Crystal & Method & Remark & Estimated electronic band gap taking tail states into account [eV] \\
\hline
glassy (SiO$_{2}$)$_{0.701}$(Ta$_{2}$O$_{5}$)$_{0.182}$(Al$_{2}$O$_{3}$)$_{0.117}$ & ML-HSE06 & a learned potential made the glass & 4.96 \\
glassy (GeO$_{2}$)$_{0.773}$(Al$_{2}$O$_{3}$)$_{0.141}$(Y$_{2}$O$_{3}$)$_{0.086}$ & ML-HSE06 & a learned potential made the glass & 4.80 \\
glassy Si$_{0.81}$Sc$_{0.13}$Mg$_{0.06}$O$_{1.29}$N$_{0.39}$ & ML-HSE06 & a learned potential made the glass & 4.50 \\
glassy (SrO)$_{0.446}$(SiO$_{2}$)$_{0.411}$(Sc$_{2}$O$_{3}$)$_{0.143}$ & ML-HSE06 & a learned potential made the glass & 5.34 \\